Approximate values from a learned model for materials that may not exist (not simulated directly).

When the Zr2Ni–H-terminated diamond(110) interface is calculated with ML-DFT-r2SCAN, the specific interfacial energy is 0.87 J m⁻².
When amorphous Hf42Sb28S30 is calculated with ML-r2SCAN+rVV10 (remark: a learned potential made the glass), the Young's modulus of elasticity is 70 GPa.
We ran ML-r2SCAN+rVV10 on Nb2ScSe6 [C2/m] and found that its shear modulus of elasticity is 22.3 GPa.
When Y2CoAlO6 [P21/c] is calculated with ML-r2SCAN+U, the shear modulus of elasticity is 119 GPa.